Surrogate-model predictions

Crystal; Method; Remark; W_sep [J/m²]
Fe(110)/Hf-terminated aluminium diboride-structured HfB2(0001) stack; ML-estimated r2SCAN+rVV10; this method has passed no lab check, and failed one on pairs that react; 4.87
Cmcm NiB(010) on P2/c LuTaO4(010); ML-estimated r2SCAN+rVV10; this method failed a lab check: work of separation; 0.52
KH(100) [Fm-3m]/SnO2(100) [P4_2/mnm] interface; ML-estimated r2SCAN+rVV10; -; 0.61
P-31m Ta2N(10-10) on Pnma Ca2Sn(100); ML-estimated r2SCAN+rVV10; this method failed a lab check: work of separation; 1.96